Calculated results with some random noise added

Calculations on a single In atom replacing Ga next to substitutional C on the Ga site in wurtzite GaN in P63mc with approximate HSE06 yield a +2/+1 ionization level above the VBM of 0.71 eV.
With approximate HSE06, we obtain for a complex of substitutional fluorine on the oxygen sublattice and a F_i interstitial in InGaZnO4 in P2/m (an ordered alloy) a +1/0 charge-state transition energy above the VBM of 0.3 eV.
Calculations on a nearest-neighbor pair of a vacancy on the O site and B at a Si site in α-quartz SiO2 with approximate HSE06 yield a 0/-1 thermodynamic level (from VBM) of 4.49 eV.
With approximate HSE06, we obtain for Ge on Al's site next to Zn on Al's site in α-Al2O3 a (+1/0) level measured from the valence band maximum of 0.37 eV.
With approximate HSE06, we obtain for a vacant O site next to a V_O vacancy in B1 MgO a +1/0 level relative to the VBM of 4.25 eV.
With approximate HSE06, we obtain for a nitrogen vacancy beside sulfur at a nitrogen site in wurtzite AlN in P63mc a location of ε(+3/+2) above the valence band edge of 0.65 eV.
Calculations on Nb on Zr's site next to a vacancy of Zr in monoclinic ZrO2 with approximate HSE06 yield a transition level above valence band (-3/-4) of 4.72 eV.
With approximate HSE06, we obtain for F on O's site next to Ge on La's site in hexagonal La2O3 a thermodynamic charge transition level (+2/0) from the valence band of 2.92 eV.
Calculations on the N_O substitutional defect immediately neighbouring a vacancy left by a missing Al atom in rhombohedral LaAlO3 in R-3c with approximate HSE06 yield a position of the +1/-3 level above the VBM of 2.27 eV.
With approximate HSE06, we obtain for selenium substituting for phosphorus next to an indium vacancy in zinc-blende InP (remark: Se_P–v_In can rearrange into a lower defect) a transition level above valence band (-1/-2) of 0.39 eV.
Calculations on the Lu-on-Hf substitution and the Lu_Hf substitutional defect side by side in monoclinic HfO2 with approximate HSE06 (remark: the host may rearrange around Lu_Hf–Lu_Hf(0)) yield a thermodynamic 0/-2 level above the valence band of 0.8 eV.
With approximate HSE06, we obtain for an interstitial F atom as a nearest neighbour of Al occupying one Si site in 4H-SiC a 0/-2 ionization level above the VBM of 1.93 eV.